Estimates for ideal, clean interfaces

## rhombohedral Y2C(0001) on a tetragonal FePt(101) substrate
surrogate r2SCAN+rVV10 results
work of separation (WoS): 3.5 J/m²

## Pnma Ni2Ge(100) on Fm-3m Pb(100)
surrogate r2SCAN+rVV10 results
work of separation (WoS): 1.7 J/m²

## P-3m1 Ta2C(10-10) on Pm-3m BaSnO3(100)
surrogate r2SCAN+rVV10 results
remark: this method failed a lab check: work of separation
work of separation (WoS): 3.3 J/m²

## P63/mmc Pm(0001) on Fm-3m TaN(100)
surrogate r2SCAN+rVV10 results
work of separation (WoS): 2.4 J/m²

## hexagonal BaAgP(0001) on a tetragonal LaCuOS(101) substrate
surrogate r2SCAN+rVV10 results
work of separation (WoS): 0.9 J/m²

## cubic KI(100) on an orthorhombic Na2PtO2(010) substrate
surrogate r2SCAN+rVV10 results
work of separation (WoS): 0.5 J/m²

## cubic HfRu(100) on a cubic HoS(100) substrate
surrogate r2SCAN+rVV10 results
work of separation (WoS): 2.6 J/m²

## cubic Cu(110) on an orthorhombic FeAl6(001) substrate
surrogate r2SCAN+rVV10 results
work of separation (WoS): 3.2 J/m²

## orthorhombic GeF2(011) on an orthorhombic BeAl2O4(010) substrate
surrogate r2SCAN+rVV10 results
work of separation (WoS): 1.3 J/m²

## Fd-3m LaRh2(111) on Fm-3m Ir2P(111)
surrogate r2SCAN+rVV10 results
work of separation (WoS): 3 J/m²

## orthorhombic Cr3C2(001) on a tetragonal BaTe3(001) substrate
surrogate r2SCAN+rVV10 results
remark: this method failed a lab check: work of separation
work of separation (WoS): 2.1 J/m²

## Fm-3m NiSi2(111) on P63/mmc Ta2GaC(0001)
surrogate r2SCAN+rVV10 results
work of separation (WoS): 3.9 J/m²